## amorphous Zn–Ge–Te–O (25 at.% Zn, 9.2 at.% Ge, 7.5 at.% Te and 58.3 at.% O)
ML-r2SCAN+rVV10 results
remark: a learned potential made the glass
modulus of elasticity: 72 GPa

## palladium telluride Pd$_6$Te (Pnma), (110) face
an ML model of the study of adsorption in HSE06+D4 (starting from r2SCAN's structures) results
ΔE_C* (HSE06+D4): 2.00 eV

## ZrBeZn$_6$Co$_{10}$Pt$_2$ (Amm2)
ML-r2SCAN results
E$_f$: -0.15 eV atom⁻¹

## CdBa4Te5 (I-4m2)
ML-r2SCAN+rVV10 results
hole mass: 0.83 mₑ

## La2Ni9Al (Cmmm)
ML-r2SCAN results
predicted band gap: 0.00 eV

## Fe3Ta2I3O (P63/mcm), (10-11) surface
ML-PBEsol results
electron work function: 4.16 eV

## YSbO$_4$ (P2$_1$/c)
ML-r2SCAN results
hole mass: 3.5 mₑ

## amorphous Zn–Y–Si–O (42.2 at.% Zn, 3.4 at.% Y, 2.4 at.% Si and 52 at.% O)
ML-r2SCAN+rVV10 results
remark: a learned potential made the glass
energy of formation from the elements: -1.83 eV atom⁻¹

## scandium tantalum oxide ScTaO$_4$ (Pnc2), Ta on the Sc site (Ta$_\text{Sc}$)
ML-HSE06 results
remark: further charges may be stable
donor level (+/0) above E$_v$: 4.82 eV

## SrYHO$_2$ (P2$_1$)
ML-HSEsol results
predicted band gap: 5.13 eV

## pentamolybdenum trisilicide–β-Ga$_2$O$_3$ (100) interface
ML-r2SCAN with HSE06 band edges results
remark: this method failed a lab check
Φ$_{Bn}$: 0.37 eV

## bilayer HgPSe3
ML-r2SCAN+rVV10 results
remark: this method failed a lab check
interlayer separation energy: 0.272 J/m²

## Ga2SbAs (Pmc21), As vacancy
ML-HSE06 results
remark: further charges may be stable
donor level (+/0) above E$_v$: 0.30 eV

## promethium holmium uranium oxide Pm$_3$Ho$_9$U$_2$O$_{24}$ (R$\bar{3}$)
ML-HSE06 results
high-frequency dielectric constant: 3.94

## silver bismuth telluride AgBi$_4$Te$_2$ (R3m)
ML-r2SCAN+rVV10 results
E$_f$: -0.06 eV atom⁻¹

## Nb$_3$Pt (111)/indium antimonide (110)
ML-r2SCAN+rVV10 results
remark: this method failed a lab check
work of interfacial separation: 2.52 J/m²

## zinc zirconium nitride ZnZrN$_2$ (P3m1), P substitutional on N (P$_\text{N}$)
ML-r2SCAN with HSE06 band edges results
remark: further charges may be stable
acceptor level (0/-) above E$_v$: 2.93 eV

## KNbO3/YAl0.75Sc0.25O3 on LaAlO3(001)
an ML model of a dielectric-dependent hybrid + SOC results
remark: this method failed a lab check
conduction band offset of the second layer with respect to the first layer: 3.92 eV

## Ag3In on Ge(001)
ML-r2SCAN with HSE06 band edges results
remark: this method failed a lab check
Φ$_{Bn}$: 0.66 eV

## amorphous LaCo (atomic ratio La:Co = 51:49, density 2.215 g/cm³)
ML-r2SCAN results
remark: a learned potential made the glass
static dielectric constant: 17.3

## CuGa(CN)$_4$ (P$\bar{4}$3m), B substitutional on N (B$_\text{N}$)
ML-HSE06 results
remark: further charges may be stable
acceptor level (0/-) above E$_v$: 2.20 eV

## MgV3(SO4)6 (P1)
ML-r2SCAN+U results
E$_f$: -1.91 eV atom⁻¹

## tantalum nickel arsenide Ta$_2$NiAs (Amm2)
ML-r2SCAN results
predicted band gap: 0.00 eV

## amorphous Si89Mg11 oxynitride with 27% N
ML-HSE06 results
remark: a learned potential made the glass
predicted E$_g$ including tail states: 4.68 eV

## rubidium tungsten aluminum selenide RbW$_8$Al$_4$Se$_8$ (P$\bar{3}$m1)
ML-r2SCAN results
E$_f$: -0.54 eV atom⁻¹

## tellurium dioxide (101)/gallium arsenide (110)
ML-r2SCAN+rVV10 results
remark: this method failed a lab check
work of interfacial separation: 0.56 J/m²

## Bi(HSeO$_3$)(SeO$_3$) (Cc), N substitutional on O (N$_\text{O}$)
ML-DD-RSH-CAM results
remark: further charges may be stable
acceptor level (0/-) above E$_v$: 2.29 eV

## TlB3O6 (R-3)
ML-HSE06 results
E$_f$: -1.96 eV atom⁻¹

## rubidium indium hydride RbInH$_4$ (Pnma), H vacancy defect (Vac$_\text{H}$)
ML-HSE06 results
remark: further charges may be stable
acceptor level (0/-) above E$_v$: 4.03 eV

## antimony selenide (100)/gallium phosphide (110) heterojunction
ML-r2SCAN+rVV10 with HSE06 band edges results
valence band offset of the film with respect to the substrate: -0.41 eV

## La$_2$Nb$_9$Sn$_5$Au$_9$Se$_2$ (P6$_3$/m), (11$\bar{2}$0) face
ML-r2SCAN+rVV10 results
electron work function: 4.26 eV

## I4/mmm KAgO(211) on P-3m1 Ba5Ta4O15(0001)
ML-r2SCAN+rVV10 with HSE06 band edges results
valence band offset of the film with respect to the substrate: 1.64 eV